# Approximate values from a learned model for possibly hypothetical materials (not first-principles results)

ML-r²SCAN predicts that As3Ga2MgS4Se2Zn (space group I-4m2, tetragonal) (remark: without LO-TO splitting) has a top zone-centre optical mode of 376 cm^-1. ML-r²SCAN predicts that Ag4Mo5S17 (space group P-1, triclinic) has a mean κ_lat at room temperature with no phonon–isotope scattering (r2SCAN phonon BTE) of 1.51 W/m-K. ML-r²SCAN gives CeMn2O6Os (space group P3, trigonal) a hole effective mass mh* of 6.5 mₑ. ML-r2SCAN+rVV10 with HSE06 band edges gives MgI2 (0001) [P-3m1] on top of InGaAs2 (001) [P-4m2] [zincblende (100)] a valence band lineup (film measured from the substrate) of -2.55 eV.